Machine-learning estimates, not calculations

With ML-r2SCAN, we obtain for Te hopping via vacancies in TaC (Fm-3m) (rock-salt, on C's site, paired with a vacancy of C) a migration barrier of 4.83 eV.
Calculations on interstitial Ni next to an extra, interstitial Ni atom in baddeleyite (ZrO2) with ML-HSE06 yield a binding energy in the neutral charge state of 0.51 eV.
With ML-predicted HSE06, we obtain for the Na_B-O_N complex in h-BN (P63/mmc) a binding energy with the Fermi level at the conduction band's bottom of 3.89 eV.
With surrogate HSE06, we obtain for the S_O-V_O complex in cubic In2O3 (remark: shallow levels aren't counted) a location of ε(+8/+4) above the valence band edge of 0.23 eV.
With ML-HSE06, we obtain for Ga in place of one Mo atom paired with Te on the S site in 2H-MoS2 a binding energy for Ga_Mo(-2) + Te_S(0) → Ga_Mo–Te_S(-2) of 0.31 eV.
With surrogate HSE06, we obtain for a nearest-neighbor pair of an iron interstitial and a missing silicon atom in c-Si a binding energy (positive if they attract) (v_Si(-1) + Fe_i(+1) → v_Si–Fe_i(0)) of 2.1 eV.
With ML-estimated HSE06, we obtain for Mg on W's site next to Mo on W's site in 2H-WSe2 (P63/mmc) an energy released by the reaction Mg_W(-2) + Mo_W(0) → Mg_W–Mo_W(-2) of -0.11 eV.
With estimated HSE06, we obtain for Hf on Si's site next to Zr on Si's site in orthorhombic Si2N2O a binding energy for all-neutral constituents of 0.15 eV.
Calculations on a Cl interstitial next to an extra, interstitial Cu atom in diamond with ML-predicted HSE06 yield a Fermi-level-dependent binding energy at the conduction band's bottom of 1.31 eV.
With surrogate r2SCAN, we obtain for Ta_int^+3 in zinc-blende ZnTe a migration barrier of 1.44 eV.
With estimated HSE06, we obtain for the nearest-neighbour configuration of a vacancy left by a missing As atom and As occupying one Ga site in zinc-blende GaAs (F-43m) (remark: shallow levels aren't counted) a location of ε(+2/+1) above the valence band edge of 0.16 eV.
With ML-estimated HSE06, we obtain for barium at a hafnium site next to lanthanum substituting for hafnium in monoclinic HfO2 a binding energy (positive if they attract) (Fermi level at mid-gap) of -0.08 eV.